Source of all values: a machine-learned model estimating the named method's output, not calculations or measurements. Some random noise has been added.

Entry for interstitial Mo next to interstitial Pt in CuAu-I ordered InGaAs2 (P-4m2, an ordered alloy): ML-predicted hybrid DFT (HSE06) binding energy of the complex (positive means attraction) for neutral pair from neutral constituents = 1.1 eV.
At the ML-predicted DFT (r2SCAN) level, the relaxed work of adhesion for Ni(001) bonded to baddeleyite-structured HfO2(001) with 9.5 atoms/nm² of titanium in between (remark: not checked against measurements) is about 2.93 J/m2.
Next is the Cd_Si-Zn_Si complex in Si, where ML-predicted hybrid DFT (HSE06) puts the Eb (positive if bound) for neutral pair from neutral constituents at 1.7 eV.
The ML-predicted r2SCAN+rVV10 work of separation (relaxed separated slabs minus the joined interface, per unit area, with the impurity on its preferred side) for the Ta(110)/HfC(001) interface after the addition of fluorine at an areal density of 5.6 nm^-2 (remark: this method has passed no lab check, and failed one on pairs that react) is 1.38 J/m2.
